Surrogate-model predictions

When Ta₅Ge₃(110) on an Os(101̄0) substrate is calculated with ML-predicted r2SCAN+rVV10, the interface separation energy is 5.51 J/m2.
We ran ML-predicted r2SCAN+rVV10 on SrNb₄O₆(001) on a CoCr₂O₄(100) substrate (remark: this method failed a lab check: work of separation) and found that its interface separation energy is 2.53 J/m2.